Rough figures, taken from calculations and perturbed at random

h-boron nitride, (B_{N} + Al_{B}) complex
functional: approximate hybrid DFT (HSE06)
transition level below conduction band (0/-1): 2.43 eV

rutile stannic oxide (space group P42/mnm, no. 136), (N_{O} + N_{O}) complex
functional: approximate hybrid DFT (HSE06)
transition level below conduction band (-1/-2): 0.19 eV

hexagonal gallium(III) nitride, (O_{N} + O_{N}) complex
functional: approximate hybrid DFT (HSE06)
transition level below conduction band (+2/0): -0.37 eV

hafnon (hafnium orthosilicate), (Y_{Hf} + N_{O}) complex
functional: approximate hybrid DFT (HSE06)
remark: N_O–Y_Hf(+4) may not be converged; the host may rearrange around N_O–Y_Hf(+1); the host may rearrange around N_O–Y_Hf(+4)
transition level below conduction band (+4/+1): 6.21 eV

Si2N2O (space group Cmc21), C on N's site next to a vacancy of O
functional: approximate hybrid DFT (HSE06)
remark: at or just beyond a band edge in HSE06
transition level below conduction band (-2/-3): -0.45 eV

4H-silicon carbide, (C_{i} + P_{C}) complex
functional: approximate hybrid DFT (HSE06)
remark: P_C–C_i(0) is lower with its parts further apart
transition level below conduction band (0/-1): 0.84 eV

zinc blende ZnTe, (H_{i} + Cl_{Te}) complex
functional: approximate hybrid DFT (HSE06)
transition level below conduction band (+2/0): 1.59 eV

2H-molybdenum(IV) sulfide (space group P63/mmc, no. 194), (P_{S} + O_{S}) complex
functional: approximate hybrid DFT (HSE06)
transition level below conduction band (0/-1): 1.49 eV

low quartz (silicon dioxide), (C_{O} + C_{O}) complex
functional: approximate hybrid DFT (HSE06)
remark: C_O–C_O(-2) has rearranged away from the named sites; C_O–C_O(-4) may not be converged
transition level below conduction band (-2/-4): -0.31 eV

wurtzite beryllia, (V_{O} + V_{O}) complex
functional: approximate hybrid DFT (HSE06)
remark: v_O–v_O(-4) may not be converged
transition level below conduction band (-2/-4): 0.75 eV

alpha-Al2O3 (space group R-3c), Si on Al's site next to a vacancy of Al
functional: approximate hybrid DFT (HSE06)
remark: Si_Al–v_Al can rearrange into a lower defect
transition level below conduction band (-1/-2): 6.31 eV

monoclinic zirconium oxide (space group P21/c, no. 14), (Mg_{Zr} + La_{Zr}) complex
functional: approximate hybrid DFT (HSE06)
remark: the host may rearrange around La_Zr–Mg_Zr(-1)
transition level below conduction band (-1/-3): 3.01 eV